A fitted model's guesses

crystal; space group; functional; electron effective mass [m0]
Zn₅Cu₁₀Ge₅Se₈S₁₂; Imma; ML-r²SCAN; 0.180
(C6H4O2)(C6In2F4); P-4; ML-r2SCAN+rVV10; 3.5
C₁₆H₁₁Cl₂NOSe; P-1; ML-r2SCAN+rVV10; 5.7
SnHIrS₃O₂; R3m; ML-r2SCAN+rVV10; 0.52
Sr2H2Te; P-3m1; ML-r²SCAN; 0.50
Tl₂CoF₄; P2₁/m; ML-r2SCAN+U+rVV10; 0.68
KCd4V3O12; P-1; ML-r²SCAN; 4.1
SrCuSbS3; P21/m; ML-r²SCAN; 0.44
C₁₁H₁₇N₅Cl₂; P-1; ML-r2SCAN+rVV10; 6.6
Sr2B2O5; P-1; ML-r²SCAN; 0.54
TlLaCu₂F₈; P1; ML-r²SCAN; 15.6
CoSbO₄; Pnc2; ML-r2SCAN+rVV10; 3.9